A machine-learned model estimated all of the following values to approximate the stated functional; they are not calculations or measurements. Some random noise has been added.

In the case of a complex of a substitutional carbon dopant and a substitutional chromium dopant in diamond cubic silicon, the E_bind (positive means attraction) for neutral defects from estimated HSE06 hybrid DFT is 0.89 eV.
Entry for the Mn–Cd complex (MnGe–CdGe) in zincblende Si₀.₅Ge₀.₅ (ordered alloy): estimated HSE06 hybrid DFT binding energy (energy cost of separating the pair) for neutral pair from neutral constituents = about 0.6 eV.
With the estimated HSE06 hybrid DFT functional, the pairing energy (positive if bound) for neutral pair from neutral constituents for the titanium-tungsten pair (Ti$_\text{i}$–W$_\text{i}$) in diamond cubic silicon (Fd-3m) works out to 0.78 eV.
Within the estimated HSE06 hybrid DFT approximation, the trap binding energy (last interstitial only, all species neutral, positive if trapped) for an interstitial Ti atom held at a monovacancy with four Ge substituted in its first shell in diamond cubic Si (Fd-3m) takes the value 3.0 eV.
Density functional theory with estimated HSE06 hybrid DFT puts the Eb (isolated defects minus complex) for neutral defects for the Ni–La complex (Ni_Si–La_Ge) in zincblende SiGe (ordered arrangement of the alloy atoms) at 1.88 eV.
Checked the estimated HSE06 hybrid DFT pairing energy (energy released on pairing) for neutral pair from neutral constituents for a Pd interstitial neighboring an O interstitial in diamond cubic silicon (Fd-3m, #227) and got 0.47 eV.
The estimated HSE06 hybrid DFT value of the complex binding energy (neutral pair from neutral constituents, positive = bound) for interstitial Fe next to interstitial Ti in diamond cubic Si (Fd-3m) is 1.35 eV.
For the dopant-decorated vacancy Sn2Si2V in α-Ge (remark: all defects neutral), the overall binding energy expected from estimated HSE06 hybrid DFT is about 1.3 eV.
The value we adopt for the estimated HSE06 hybrid DFT binding energy of the complex (neutral defects, positive means attraction) of the lithium-silver pair (Li(i)–Ag(i)) in zinc-blende SiGe (atomically ordered alloy) is about 0.6 eV.
Within estimated HSE06 hybrid DFT, the E_b (energy released on pairing) for neutral defects for the ruthenium-cobalt pair (Ru_{i}–Co_{Si}) in zinc blende SiGe (ordered arrangement of the alloy atoms) comes to about 1.7 eV.
The short answer is that the estimated HSE06 hybrid DFT complex binding energy for neutral defects (energy released on pairing) for the complex formed by substitutional Au and substitutional Be in α-Ge is about 0.71 eV.
If estimated HSE06 hybrid DFT is used for a niobium dopant on a silicon site paired with a vanadium dopant on a germanium site in zinc-blende SiGe (ordered mixed crystal), the resulting binding energy (neutral pair from neutral constituents, positive if bound) is 1.75 eV.
Evaluating the binding energy (positive if they attract) (between neutral defects) for the Br_Si–Na_Ge center in zincblende Si0.5Ge0.5 (ordered alloy) with estimated HSE06 hybrid DFT gives 3.6 eV.
Note on one W atom in an interstitial position bound to a vacancy with two Mg on neighbouring lattice sites in diamond-cubic Ge (Fd-3m): interstitial binding energy (relative to the existing neutral cluster and a distant neutral interstitial, positive if bound) with estimated HSE06 hybrid DFT is 2.1 eV.
Density functional theory with estimated HSE06 hybrid DFT puts the attachment energy (one extra neutral interstitial joining a neutral cluster, positive if bound) for the defect in diamond cubic Si (Fd-3m) made by adding an interstitial B atom to a single Zn2V defect at about 4.7 eV.
Density functional theory with estimated HSE06 hybrid DFT puts the vacancy-dopant cluster binding energy (amount by which the neutral cluster lies below all its isolated neutral parts) for the SnNV cluster in diamond-cubic germanium (#227) at 2.4 eV.
Result for the Ca_Ge–Hf_Ge center in zinc-blende SiGe (alloy with ordered site occupancy), estimated HSE06 hybrid DFT level, binding energy (positive if they attract) (between neutral defects): about 0.9 eV.
